Machine-learning estimates, not calculations

The first-neighbour pair formed by one Cu atom in place of a host B atom and Sn at a site normally held by B in hexagonal BN was studied in ML-estimated HSE06, where its binding energy (positive if they attract) (Cu_B(-2) + Sn_B(+1) → Cu_B–Sn_B(-1)) equals 2.13 eV.
A single Fe atom replacing Hf immediately neighbouring Al on the Hf sublattice in monoclinic HfO2 (space group P21/c) was studied in ML-predicted HSE06, where its complex binding energy for total charge -1 equals 0.37 eV.
A nearest-neighbor pair of Ge in place of one C atom and a Br_C substitution in cubic diamond (C) was studied in ML-predicted HSE06, where its reaction energy gain for Br_C(+2) + Ge_C(0) → Br_C–Ge_C(+2) equals -0.34 eV.
The P_Al-Zr_Al complex in α-Al2O3 was studied in ML-estimated HSE06, where its binding energy (positive if they attract) (P_Al(-4) + Zr_Al(-1) → P_Al–Zr_Al(-5)) equals 1.99 eV.
Within ML-estimated HSE06, Zn on the Ge sublattice and the Ga_Ge substitutional defect on neighbouring sites in germanium is found to have a binding energy (positive if they attract) (Ga_Ge(-1) + Zn_Ge(-2) + h⁺ → Ga_Ge–Zn_Ge(-2)) of -0.38 eV.
Within estimated HSE06, the Cl_As-Fe_B complex in zinc-blende BAs is found to have a binding energy evaluated at the valence band's top of 0.62 eV.
The Cu_i-Zn_i pair in wurtzite ZnO was studied in ML-HSE06, where its complex binding energy with E_F at mid-gap equals -0.75 eV.
Within estimated HSE06, the Li_i-O_i pair in 4H-SiC (space group P63mc) is found to have a binding energy (Fermi level at the conduction band's bottom) of 1.69 eV.
One Ge atom in place of a host La atom immediately neighbouring the Zr-on-La substitution in rhombohedral LaAlO3 was studied in surrogate HSE06, where its defect-pair binding energy for Ge_La(-2) + Zr_La(0) → Ge_La–Zr_La(-2) equals 0.62 eV.
Within surrogate HSE06, the nearest-neighbour pair of Li at an interstitial site and Sc substituting for Sn in rutile SnO2 is found to have a binding energy of the neutral pair of 2.75 eV.
The first-neighbour pair formed by an extra Ni atom between lattice sites and the Zr-on-Cd substitution in zinc-blende CdTe was studied in ML-predicted HSE06, where its binding energy of the complex formed via Zr_Cd(0) + Ni_i(0) → Zr_Cd–Ni_i(0) equals 0.27 eV.
Within estimated HSE06, the Co_i defect as a nearest neighbour of Y on the In sublattice in InGaZnO4 (space group P2/m) (an ordered alloy) is found to have a binding energy (positive if they attract) (Fermi level at the valence band's top) of 0.14 eV.
Within ML-HSE06, Ga on the As sublattice and the F_i defect on neighbouring sites in zinc-blende GaAs is found to have a binding energy of the complex formed via Ga_As(+1) + F_i(-1) → Ga_As–F_i(0) of 0.99 eV.
Within ML-predicted HSE06, a V_Si vacancy beside nitrogen replacing an oxygen atom in α-quartz SiO2 is found to have a reaction energy gain for N_O(0) + v_Si(0) → N_O–v_Si(0) of 3.3 eV.
A complex of F on the N site and Y at a Ga site in wurtzite GaN was studied in ML-estimated HSE06, where its binding energy of the 0 complex equals 0.8 eV.
Within ML-HSE06, the nearest-neighbour pair of Nb occupying one Ga site and one Ge atom in place of a host Ga atom in β-Ga2O3 is found to have an energy lowering upon pairing, Ge_Ga(+1) + Nb_Ga(+1) → Ge_Ga–Nb_Ga(+2) of -0.31 eV.
Within ML-predicted HSE06, Na on Ge's site next to interstitial Cu in zinc-blende SiGe (an ordered alloy) is found to have a binding energy of the complex formed via Na_Ge(-1) + Cu_i(+1) → Na_Ge–Cu_i(0) of 1.1 eV.
An arsenic atom occupying an oxygen site next to a nickel atom at an interstitial site in bixbyite In2O3 was studied in surrogate HSE06, where its pair binding energy at total charge +7 equals -2.46 eV.
Within ML-predicted HSE06, Mg on Mo's site next to interstitial Ni in bulk 2H-MoS2 is found to have a charge-conserving binding energy for Mg_Mo(-2) + Ni_i(+1) → Mg_Mo–Ni_i(-1) of 1.35 eV.
A nearest-neighbor pair of an extra, interstitial nickel atom and a Hf_La substitution in hexagonal La2O3 (space group P-3m1) was studied in estimated HSE06, where its stabilization energy of the pair in Hf_La(+1) + Ni_i(+2) → Hf_La–Ni_i(+3) equals 0.29 eV.
La at a site normally held by Sc paired with substitutional Nb on the Sc site at nearest-neighbour distance in bixbyite Sc2O3 was studied in ML-HSE06, where its binding energy for La_Sc(0) + Nb_Sc(+1) → La_Sc–Nb_Sc(+1) equals 0.19 eV.
The nearest-neighbour configuration of the Zn vacancy and Sn occupying one Zn site in zinc-blende ZnTe was studied in ML-predicted HSE06, where its binding energy (positive if they attract) (Fermi level at the valence band's top) equals 0.52 eV.
La on Hf's site next to interstitial O in HfZrO4 (space group Pc) (an ordered alloy) was studied in ML-HSE06, where its fixed-charge binding energy for La_Hf(-1) + O_i(0) → La_Hf–O_i(-1) equals 0.45 eV.
The In_Y-Zr_Y complex in bixbyite Y2O3 was studied in surrogate HSE06, where its neutral binding energy equals 0.26 eV.
Within ML-estimated HSE06, boron on the titanium site next to a fluorine atom at an interstitial site in rutile TiO2 is found to have a charge-neutral pair binding energy of 1.07 eV.
Within ML-HSE06, a nearest-neighbor pair of a Be_i interstitial and Pt at a Si site in diamond cubic Si (space group Fd-3m) is found to have a binding energy of the complex formed via Pt_Si(0) + Be_i(+1) → Pt_Si–Be_i(+1) of 1.18 eV.
The Sc_Si-Sr_Si pair in β-Si3N4 (space group P63/m) was studied in estimated HSE06, where its binding energy (positive if they attract) (Sc_Si(-1) + Sr_Si(-1) → Sc_Si–Sr_Si(-2)) equals -0.14 eV.
Within ML-predicted HSE06, the Ca_Al substitutional defect directly beside an extra N atom between lattice sites in wurtzite AlN is found to have a pair binding energy (Ca_Al(-1) + N_i(-1) → Ca_Al–N_i(-2)) of -0.19 eV.
Within surrogate HSE06, a nearest-neighbor pair of the nitrogen vacancy and barium in place of one silicon atom in orthorhombic Si2N2O is found to have an equilibrium binding energy at the valence band's top of 2.73 eV.
Within ML-predicted HSE06, a nearest-neighbor pair of N at an O site and Fe substituting for Zr in monoclinic ZrO2 is found to have a neutral binding energy of 1.68 eV.
Al at an As site paired with a Cl atom occupying an As site in zinc-blende AlAs was studied in estimated HSE06, where its binding energy of the neutral pair equals 1.82 eV.